{"formula": "Zn2TeSe", "sg": "P3m1", "case": "Al on Zn's site", "xc": "ML-hybrid DFT (HSE06)", "remark": "further charges may be stable", "(1+/0) thermodynamic transition level above the valence band edge [eV]": 1.47}
{"formula": "GaSb/In0.75Al0.25As0.875P0.125 on Si(001)", "xc": "ML-HSE06 + spin-orbit coupling", "remark": "this method failed a lab check", "conduction band lineup (In₀.₇₅Al₀.₂₅As₀.₈₇₅P₀.₁₂₅ measured from GaSb) [eV]": -0.24}
{"formula": "Pu₂CoS₄", "sg": "No. 12", "xc": "ML-DFT (r2SCAN)", "estimated electronic band gap [eV]": 0.00}
{"formula": "Ba2CaGaTe5", "sg": "Cmc21", "xc": "ML-hybrid DFT (HSE06)", "estimated electronic band gap [eV]": 0.00}